crystal, method, remark, work of adhesion (Wad) [J/m²]
bilayer LiAlP2S6, ML-r2SCAN+rVV10, this method failed a lab check, 0.230